# Approximate values from a learned model for materials that may not exist (not simulated directly)

Within ML-DFT (r2SCAN), AlGaN2(000-1) covered by Tl is found to have an interface energy of 2.07 J/m².

Within ML-hybrid DFT (HSE06), V on Ta's site in AgTaO3 (R-3c) (remark: further charges may be stable) is found to have a (-/0) level relative to the valence band maximum of 1.45 eV.

a Ti4CaSr3O12(0 0 1) slab (Pm) was studied in ML-DFT (r2SCAN), where its ionisation energy equals 5.45 eV.

CdMgGe2P4 (P-3) was studied in ML-DFT (r2SCAN), where its high-frequency dielectric constant equals 9.7.

La4Ti3As4RuO4 (P-1) was studied in ML-hybrid DFT (HSE06), where its high-frequency dielectric constant equals 12.8.

the NaF(100)/CsPbF3(110) interface was studied in ML-r²SCAN+rVV10 with HSE06 band edges, where its VBO (film − the substrate) equals -3.65 eV.

Within ML-hybrid DFT (HSE06), CuC2N4H3 (P21/c) is found to have a predicted electronic band gap of 3.81 eV.

a GaRhCoTa(2 1 0) slab (F-43m) was studied in ML-DFT (r2SCAN), where its electron work function equals 4.27 eV.

RhBS2 (I-42d) was studied in ML-DD-r²SCANH with spin-orbit coupling, where its predicted electronic band gap equals 1.05 eV.

Within ML-DFT (r2SCAN), Pt4Fe12N3 (P4/mmm) is found to have a bulk elastic modulus of 205 GPa.

the GaSb–In0.5625Ga0.4375As0.5Sb0.5 heterointerface (substrate: In0.1875Al0.8125Sb(001)) was studied in ML-HSE06 + spin-orbit coupling (remark: this method failed a lab check), where its VBO (first layer − the second layer) equals 0.22 eV.

amorphous As16Ta9Se75 was studied in ML-r²SCAN+rVV10 (remark: a learned potential made the glass), where its density equals 4.71 g/cc.

Within ML-DFT (r2SCAN), InCuCo2Hf3Sb2 (Imm2) is found to have a heat of formation of -0.50 eV per atom.

MoMnCa2F10 (I-4c2) was studied in ML-r²SCAN+U, where its heat of formation equals -3.43 eV per atom.

Within ML-r²SCAN+rVV10, amorphous Al96Sc4 oxide (remark: a learned potential made the glass) is found to have an E of 161 GPa.

Ti2OSe (P63) was studied in ML-DFT (r2SCAN), where its predicted electronic band gap equals 0.00 eV.

Within ML-DFT (r2SCAN), Co3Si10Ir3 (I4mm) is found to have an intrinsic resistivity at 300 K of 35.0 uOhm cm.

CaMg2Zr4V5O20 (P-1) was studied in ML-r²SCAN+U, where its hole mass equals 7.6 m_e.

Within ML-r²SCAN on a learned potential's paths, Ac interstitial migration in LuAc3LiKO8 (P3) (ion charge: 3, path: the easiest) is found to have an activation energy for migration of 1.21 eV.

Within ML-r²SCAN+rVV10, Rh2InNb9S18 (P6322) (remark: without LO-TO splitting) is found to have an ω_max(Γ) of 422 cm-1.

Within ML-DFT (r2SCAN), an amorphous SiO2/HfO2 stack with an oxide layer whose cations are 50% mercury and 50% thorium (remark: a learned potential made the glass; this method failed a lab check; the HfO2 is largely crystalline) is found to have a gate threshold voltage shift of -0.637 V.

Li3ScHfO5 (Cm) was studied in ML-DFT (r2SCAN), where its high-frequency dielectric constant equals 3.72.

Within ML-DFT (r2SCAN), paired Cl-on-Tl and Tl-on-Cl antisites in Tl2O2BrCl (Pmm2) (charge: 0) is found to have an energy required to interchange two atoms on nearby lattice sites of 3.40 eV.

Within ML-DFT (r2SCAN), ZnW12Sc7O48 (P1) is found to have a heat of formation of -2.67 eV per atom.